Predictions of a model fitted to DFT for known or invented materials (not simulated directly)

Crystal & Symmetry & Method & Result \\
\hline
aluminum fluoride (10-14)/calcium fluoride (111) interface & - & ML-r2SCAN+rVV10 & interface dipole Δ 3.00 eV \\
VPd4Cu & Pmmm & ML-r2SCAN & spin polarization P at the Fermi energy 9 % \\
KNa2Mn2Cr3CoF18 & #3 & ML-r2SCAN+U shifted to the HSE06 gap & predicted absorption onset energy minus bandgap 0.095 eV \\
YAu2Sn & P63/mmc & ML-r2SCAN & min. plasma freq. 3.38 eV \\